Approximate values from a learned model for materials that may not exist (not first-principles results):

| crystal | symmetry | case | method | remark | result |
|---|---|---|---|---|---|
| Cr impurity in Rh at T = 450 K | - | - | ML-r2SCAN | - | Gibbs energy of GB segregation -0.11 eV |
| CuAlSnSe4 | I-4 | Cu vacancy | ML-DD-RSH-CAM | further charges may be stable | (-/0) thermodynamic transition level above the valence band edge 0.18 eV |